| Compound | Space group | Case | Theory | Remark | Result |
|---|---|---|---|---|---|
| MgFeInO4 | P2/m | (100) surface | ML-r²SCAN+U | - | ionisation energy 6.09 eV |
| ZnCuTiSc | F$\bar{4}$3m | - | ML-r2SCAN meta-GGA | - | plasma energy 3.27 eV |
| ScFeBi$_2$O$_6$ | P1 | - | ML-HSE06, on the structure from r²SCAN+U | - | optical dielectric constant 5.38 |
| Ca2Al24Ga35Ge2 | C2/m | - | ML-r2SCAN meta-GGA | - | predicted band gap 0.00 eV |
| Zn$_3$Zr$_3$C | Fd$\bar{3}$m | (100) facet | ML-r2SCAN meta-GGA | - | surface energy 2.05 J/m^2 |
| Au$_2$PdSb$_4$ | C2/m | - | ML-r2SCAN meta-GGA | - | plasma energy 5.60 eV |
| Li3Si | Fm-3m | - | ML-r2SCAN meta-GGA | - | predicted band gap 0.00 eV |
| PrNa$_2$IO$_6$ | P2$_1$/c | - | ML-r²SCAN+U+rVV10 | 4f levels left out | predicted band gap 3.49 eV |